Calculated results with some random noise added

- baddeleyite-type HfO₂, defect pair of F at an interstitial site and a Sc atom occupying a Hf lattice site: approximate DFT-HSE06 (remark: Sc_Hf–F_i can rearrange into a lower defect; F_i can rearrange into a lower defect) pair binding energy for Fermi energy at the conduction band edge (energy released on pairing) 0.01 eV
- diamond (C), defect pair of a Sn substitutional and a N substitutional: approximate DFT-HSE06 pair binding energy for Fermi energy at the conduction band edge (energy released on pairing) 2.48 eV
- monoclinic ZrO₂, defect pair of F at an interstitial site and an Y atom occupying a Zr lattice site: approximate DFT-HSE06 (remark: Y_Zr–F_i(0) can rearrange into a lower defect; the host may rearrange around Y_Zr–F_i(0); Y_Zr–F_i can rearrange into a lower defect; the host may rearrange around F_i(0); F_i can rearrange into a lower defect) pair binding energy for neutral pair from neutral constituents (energy released on pairing) 1.95 eV
- diamond cubic Si (space group Fd-3m), vacancy of Si next to interstitial Li: approximate DFT-HSE06 (remark: the atom fills the vacancy; the host may rearrange around v_Si(-2)) pair binding energy for V_Si (q = -2) + Liᵢ (q = +1) -> (V_Si-Liᵢ) (q = -1) (energy released on pairing) 1.1 eV